Estimated by a model fitted to DFT

surrogate HSE06 gives the S_N-Be_i complex in wurtzite GaN a E_B (neutral) of -0.38 eV.

ML-predicted HSE06 predicts that a Ga_Be substitution next to a V_Be vacancy in wurtzite BeO has a binding energy (positive if they attract) (Ga_Be(+1) + v_Be(0) → Ga_Be–v_Be(+1)) of 0.46 eV.